crystal; space group; case; functional; remark; result
MgAl₃AsSe₄; R3m; -; ML-r2SCAN+rVV10; without LO-TO splitting; top zone-centre optical mode 442 1/cm
a-Al–Si–O–N (25.4 at.% Al, 13.7 at.% Si, 51.8 at.% O and 9.1 at.% N); -; -; ML-r2SCAN; a learned potential made the glass; static relative permittivity 7.5
magnesium ditelluride; Pa-3; substitutional Ge impurity at the Te site (Ge_Te); ML-HSE06; further charges may be stable; (-/0) CTL above the VBM 0.82 eV
film of crystalline ReTaC₂ on a-HfO₂; -; -; ML-r2SCAN; "a learned potential made the glass; this method failed a lab check"; WF_eff 4.11 eV
Zn₂Al₂O₅; P2₁; -; ML-r2SCAN+U+rVV10; -; B_0 135 GPa
a-Si₃₂.₄Sr₁.₄O₆₆.₂; -; -; ML-r2SCAN; a learned potential made the glass; estimated bandgap energy with band tails included 4.79 eV
film of RuW on a-HfSiO₄; -; -; ML-r2SCAN; "a learned potential made the glass; this method failed a lab check"; WF_eff 4.38 eV
NaTaNb₅Cd₂Mo₆; Immm; -; ML-r2SCAN; -; estimated band-gap energy 0.00 eV
Ca₅Mg₁₈Ag₂₀Bi₁₂; P6₃mc; -; ML-r2SCAN; -; estimated band-gap energy 0.00 eV
TaSn2 on diamond(001); -; -; ML-r2SCAN with HSE06 band edges; this method failed a lab check; E_c − E_F at the interface 4.11 eV
Al₄As₃P; P-43m; -; ML-r2SCAN; -; lattice contribution to the thermal conductivity at 300 K (directional average, single isotope per element, r2SCAN + BTE) 65 W m⁻¹ K⁻¹
Fr₂Cu₃ZrF₁₂; R-3m; -; ML-r2SCAN; without LO-TO splitting; top zone-centre optical mode 583 1/cm
AgZn₃GaS₅; P1; substitutional N impurity at the S site (N_S); ML-DD-RSH-CAM; further charges may be stable; (0/+) CTL above the VBM 0.42 eV
Pd₂Ga in contact with InAlAs₂(001); -; -; ML-r2SCAN; -; energy per unit interface area 0.81 J/m2
Na₂DyO₄; I4/mmm; (1 0 0) surface plane, from the bulk band edges; ML-r2SCAN+U; 4f levels left out; ionisation energy 4.78 eV
MgGaRhO₄; Imma; -; ML-HSE06; -; optical dielectric constant 4.25